Estimates for ideal, clean interfaces

YSi2(10-11) (P6/mmm)/Ag2BaGeS4(100) (I-42m) stack by surrogate r2SCAN+rVV10 (remark: this method failed a lab check: work of separation) => ideal work of separation (W_sep) 0.83 J/m²
YGe3(010) (Cmcm)/FeAl3Si2(001) (Pbcn) stack by surrogate r2SCAN+rVV10 => ideal work of separation (W_sep) 2.54 J/m²
Mo(110) on Si-terminated W5Si3-structured W5Si3(110) by surrogate r2SCAN+rVV10 (remark: this method has passed no lab check, and failed one on pairs that react) => separation work 3.96 J/m²
Cr3Si(110) (Pm-3n)/Ti2O(0001) (P-3m1) stack by surrogate r2SCAN+rVV10 => ideal work of separation (W_sep) 5.47 J/m²